Properties predicted by machine learning for real and hypothetical materials (not simulated directly):

ML-hybrid DFT (HSE06) run on BaLa (space group P4/nmm) finished: estimated band gap Eg = 0.00 eV
ML-hybrid DFT (HSE06) run on Rb2Ge2Bi2Sb2O13 (space group P21/c) finished: estimated band gap Eg = 4.21 eV
ML-hybrid DFT (HSE06) run on KVO2F2 (space group P21/m) finished: estimated band gap Eg = 3.74 eV
ML-DD-r2SCANH with spin-orbit coupling run on Al4As3P (space group Pmm2) finished: estimated band gap Eg = 2.16 eV
ML-hybrid DFT (HSE06) run on V2GeI6 (space group Fddd) finished: estimated band gap Eg = 2.67 eV
ML-hybrid DFT (HSE06) run on SrCaO4 (space group P21/c) finished: estimated band gap Eg = 5.16 eV
ML-hybrid DFT (HSE06) run on SrCa6P4O17 (space group I4/mcm) finished: estimated band gap Eg = 6.89 eV
ML-hybrid DFT (HSE06) run on PbMn2S3 (space group Cc) finished: estimated band gap Eg = 2.24 eV
ML-hybrid DFT (HSE06) run on RbV3O6(SeO3)2 (space group P4332) finished: estimated band gap Eg = 3.70 eV
ML-DD-r2SCANH with spin-orbit coupling run on YAlF6 (space group R-3) finished: estimated band gap Eg = 11.26 eV
ML-hybrid DFT (HSE06) run on Hg2IBr (space group P-421m) finished: estimated band gap Eg = 2.30 eV
ML-HSE06+D3 run on YAlSe3 (space group Cmc21) finished: estimated band gap Eg = 2.66 eV
ML-hybrid DFT (HSE06) run on ZnGaPS (space group Pmn21) finished: estimated band gap Eg = 2.71 eV
ML-hybrid DFT (HSE06) run on Ta8B8Se15S (space group P63mc) finished: estimated band gap Eg = 0.90 eV
ML-G0W0 with spin-orbit coupling run on CdInAlO4 (space group P21/m) finished: estimated band gap Eg = 3.70 eV
ML-hybrid DFT (HSE06) run on Sb2S (space group Cmm2) finished: estimated band gap Eg = 0.00 eV
ML-hybrid DFT (HSE06) run on CaSnTe2 (space group C2/c) finished: estimated band gap Eg = 1.28 eV
ML-hybrid DFT (HSE06) run on SeIn7Si2S6 (space group P1) finished: estimated band gap Eg = 0.05 eV
ML-hybrid DFT (HSE06) run on Cs2NpF6 (space group P-3m1) finished: estimated band gap Eg = 4.23 eV
ML-hybrid DFT (HSE06) run on AuTi2(BO4)3 (space group R-3c) finished: estimated band gap Eg = 1.50 eV
ML-hybrid DFT (HSE06) run on NaC2 (space group P63/mmc) finished: estimated band gap Eg = 0.00 eV
ML-hybrid DFT (HSE06) run on FeB12S11O54 (space group P1) finished: estimated band gap Eg = 2.26 eV
ML-hybrid DFT (HSE06) run on Zn4Fe5Ni6Se8S12 (space group P2/c) finished: estimated band gap Eg = 0.00 eV
ML-hybrid DFT (HSE06) run on Nb13S3 (space group Cmcm) finished: estimated band gap Eg = 0.00 eV
ML-hybrid DFT (HSE06) run on KNa13LaISi4O20 (space group P1) finished: estimated band gap Eg = 4.19 eV
ML-hybrid DFT (HSE06) run on La2ZrTa2Be3SiC7 (space group P4mm) finished: estimated band gap Eg = 0.00 eV
ML-hybrid DFT (HSE06) run on Cs3CrO3 (space group P-1) finished: estimated band gap Eg = 2.52 eV
ML-hybrid DFT (HSE06) run on LiAg5Cl6 (space group C2/m) finished: estimated band gap Eg = 2.71 eV
ML-hybrid DFT (HSE06) run on Be2GeSiN4 (space group P21) finished: estimated band gap Eg = 5.89 eV
ML-hybrid DFT (HSE06) run on Y3Mg4S8 (space group C2/m) finished: estimated band gap Eg = 0.00 eV
ML-hybrid DFT (HSE06) run on TlCrGeSeS3 (space group R-3) finished: estimated band gap Eg = 1.81 eV
ML-hybrid DFT (HSE06) run on CuBa5Ni2O8 (space group P4/mmm) finished: estimated band gap Eg = 1.95 eV